Estimates for ideal, clean interfaces

Within surrogate r2SCAN+rVV10, Fm-3m Cu(110) on Pm-3m NdHg(110) is found to have a work of separation of 2.4 J/m². TiAl(101) on ε-TaN-structured TaN(11−20) was studied in surrogate r2SCAN+rVV10 (remark: this method has passed no lab check, and failed one on pairs that react), where its work of separation equals 3.1 J/m². Within surrogate r2SCAN+rVV10, the B2 HoHg(110)/rhombohedral LiPb(11-20) interface is found to have a work of separation of 1.7 J/m². the B2 PrHg(111)/cubic RuSi(110) interface was studied in surrogate r2SCAN+rVV10 (remark: this method failed a lab check: work of separation), where its work of separation equals 3 J/m². Within surrogate r2SCAN+rVV10, the orthorhombic Ca2SnO4(010)/rhombohedral Al4C3(0001) interface is found to have a work of separation of 2 J/m². Fm-3m PaN(100) on I-4 ZnGa2Se4(100) was studied in surrogate r2SCAN+rVV10 (remark: this method failed a lab check: work of separation), where its work of separation equals 1.1 J/m². the cubic Ir(111)/β-Mg2Si(111) interface was studied in surrogate r2SCAN+rVV10 (remark: this method failed a lab check: work of separation), where its work of separation equals 3.1 J/m². I4/mcm Hf2Si(101) on Pm-3m HfIr3(110) was studied in surrogate r2SCAN+rVV10, where its work of separation equals 5.6 J/m². Within surrogate r2SCAN+rVV10, the β-Mn-type Mo3Al2C(110)/β-Li3Sb(110) interface (remark: this method failed a lab check: work of separation) is found to have a work of separation of 1.9 J/m². the tetragonal Ta2B(001)/B1 KF(100) interface was studied in surrogate r2SCAN+rVV10 (remark: this method failed a lab check: work of separation), where its work of separation equals 0.4 J/m². Within surrogate r2SCAN+rVV10, the chalcopyrite MgGeP2(110)/monoclinic Cu2GeSe3(010) interface is found to have a work of separation of 1.6 J/m². the α-Th(111)/loellingite FeAs2(001) interface was studied in surrogate r2SCAN+rVV10 (remark: this method failed a lab check: work of separation), where its work of separation equals 3.3 J/m². P21/c Ba2TiO4(10-1) on Fm-3m CeO2(110) was studied in surrogate r2SCAN+rVV10, where its work of separation equals 1.2 J/m². the orthorhombic CoGe2(201)/α-Ti3SiC2(0001) interface was studied in surrogate r2SCAN+rVV10, where its work of separation equals 4.5 J/m². the cubic MgAg(110)/trigonal SiTe2(0001) interface was studied in surrogate r2SCAN+rVV10, where its work of separation equals 1.3 J/m². the β-Co(111)/orthorhombic FeAl3Si2(001) interface was studied in surrogate r2SCAN+rVV10, where its work of separation equals 3.7 J/m². the tetragonal CoPt(100)/hexagonal MoP(10-11) interface was studied in surrogate r2SCAN+rVV10, where its work of separation equals 3.9 J/m². the tetragonal MoB(001)/cubic Laves phase NdPt2(110) interface was studied in surrogate r2SCAN+rVV10, where its work of separation equals 3.3 J/m². the tetragonal AlInAs2(001) [zincblende (100)]/orthorhombic SrHfO3(101) interface was studied in surrogate r2SCAN+rVV10, where its work of separation equals 1.2 J/m². P63/mmc Dy(0001) on Fm-3m Al(100) was studied in surrogate r2SCAN+rVV10, where its work of separation equals 2.6 J/m². Within surrogate r2SCAN+rVV10, the tetragonal Ti4O5(001)/cubic NaBr(100) interface (remark: this method failed a lab check: work of separation) is found to have a work of separation of 0.6 J/m². the rhombohedral MgCN2(01-12)/B1 LiF(100) interface was studied in surrogate r2SCAN+rVV10, where its work of separation equals 0.5 J/m². Within surrogate r2SCAN+rVV10, the cubic FeRh(100)/monoclinic ZrO2(110) interface (remark: this method failed a lab check: work of separation) is found to have a work of separation of 1.7 J/m². the L12 Ni3Si(110)/spinel ZnRh2O4(110) interface was studied in surrogate r2SCAN+rVV10 (remark: this method failed a lab check: work of separation), where its work of separation equals 3.7 J/m².